Note: every value here is a machine-learned estimate of the named method's result; none was calculated or measured. Some random noise has been added.

For the complex formed when an interstitial chlorine atom joins the As4V complex in Si-I, the sequential binding energy (energy with which the preformed neutral cluster holds one further neutral interstitial) expected from ML-predicted HSE is about 1.3 eV.
The ML-predicted HSE result for the pair binding energy (energy released on pairing) for neutral pair from neutral constituents of a defect pair of germanium-site sodium and interstitial nickel in zinc-blende GeSi (alloy in an ordered configuration) is 2.6 eV.
At the ML-predicted HSE level, the binding energy (positive if they attract) (between neutral defects) for a Bi_{Ge}-W_{Si} pair in zinc blende SiGe (an ordered alloy) is about 1.4 eV.
In this work, the binding energy of the complex (isolated defects minus complex) for neutral pair from neutral constituents for the magnesium–iron complex (Mg_Si–Fe_Si) in Si-I at the ML-predicted HSE level is about 0.88 eV.
ML-predicted HSE | interstitial Cu next to interstitial vanadium in diamond-cubic Ge (Fd-3m) | association energy (isolated defects minus complex) for neutral defects | 0.9 eV
Method: ML-predicted HSE; property: binding energy (energy cost of separating the pair) for neutral defects; structure: the Zn interstitial adjacent to the Ag interstitial (Zn_i–Ag_i) in zinc-blende Si0.5Ge0.5 (atomically ordered alloy); value: 0.8 eV.
ML-predicted HSE puts the trap binding energy (last interstitial only, all species neutral, positive if trapped) for the complex formed when chromium at an interstitial site joins the P4V cluster in silicon at 2.1 eV.
